Task: estimate the ML-r2SCAN meta-GGA result for the (103) face of Zr6Ru5Zn (#71).
Answer: E_surf 2.19 J m⁻²

Task: estimate the ML-r2SCAN meta-GGA result for the (0001) face of NdFe12B6 (#166).
Answer: E_surf 2.45 J m⁻²

Q: What does ML-r2SCAN meta-GGA give for the (111) surface of Li5Cd4GeSb3 (P-42m)?
A: The E_surf is 0.48 J m⁻².

Q: What does ML-r2SCAN meta-GGA give for the (11-20) face of BeB3 (#164)?
A: The E_surf is 1.80 J m⁻².

Q: What does ML-r2SCAN meta-GGA give for the (0001) surface of Lu2Zn6Th2O6S7 (P3m1)?
A: The E_surf is 0.70 J m⁻².

Task: estimate the ML-r²SCAN+rVV10 result for the (110) face of NaCuS2 (#58).
Answer: E_surf 0.36 J m⁻²

Q: What does ML-r2SCAN meta-GGA give for the (110) surface of LuNi4Au (F-43m)?
A: The E_surf is 2.03 J m⁻².

Q: What does ML-r2SCAN meta-GGA give for the (012) surface of V3W5Cu2 (P21/m)?
A: The E_surf is 3.03 J m⁻².

Q: What does ML-r2SCAN meta-GGA give for the (010) face of ordered Hg0.25Zn0.75O (#31)?
A: The E_surf is 0.83 J m⁻².

Task: estimate the ML-r2SCAN meta-GGA result for the (023) face of ThGe (#63).
Answer: E_surf 1.12 J m⁻²

Task: estimate the ML-r²SCAN+rVV10 result for the (010) face of Tl2HgSnSe4 (#7).
Answer: E_surf 0.27 J m⁻²

Q: What does ML-GGA-PBEsol give for the (010) face of Ca13TaAlSn3O11 (#31)?
A: The E_surf is 0.80 J m⁻².

Q: What does ML-r²SCAN+rVV10 give for the (10-14) face of Ba2AgBiTe (#194)?
A: The E_surf is 0.61 J m⁻².

Task: estimate the ML-r2SCAN meta-GGA result for the (010) surface of Y2RhAl (P21/m).
Answer: E_surf 1.18 J m⁻²

Q: What does ML-r2SCAN meta-GGA give for the (010) surface of ThRh2As (Pna21)?
A: The E_surf is 1.28 J m⁻².

Q: What does ML-r2SCAN meta-GGA give for the (11-1) face of RhTi7 (#6)?
A: The E_surf is 2.09 J m⁻².

Task: estimate the ML-r2SCAN meta-GGA result for the (001) face of Hf3PdPt2Zn2Al (#38).
Answer: E_surf 1.92 J m⁻²

Q: What does ML-r2SCAN meta-GGA give for the (110) surface of WFe5B2 (I4/mcm)?
A: The E_surf is 2.82 J m⁻².

Q: What does ML-r2SCAN meta-GGA give for the (12-32) surface of BaCa7Al12O24Se2 (R3m)?
A: The E_surf is 1.37 J m⁻².

Q: What does ML-r2SCAN meta-GGA give for the (001) face of MoGeAg (#129)?
A: The E_surf is 0.80 J m⁻².

Task: estimate the ML-r²SCAN+rVV10 result for the (110) face of Ta3W4C2 (#139).
Answer: E_surf 3.20 J m⁻²

Q: What does ML-r2SCAN meta-GGA give for the (010) face of cesium sulfamate (CsNH2SO3) (#14)?
A: The E_surf is 0.18 J m⁻².

Task: estimate the ML-r2SCAN meta-GGA result for the (110) face of Cu5Ga2Al (#139).
Answer: E_surf 1.12 J m⁻²

Q: What does ML-r2SCAN meta-GGA give for the (21-1) face of SrAsTe3 (#14)?
A: The E_surf is 0.24 J m⁻².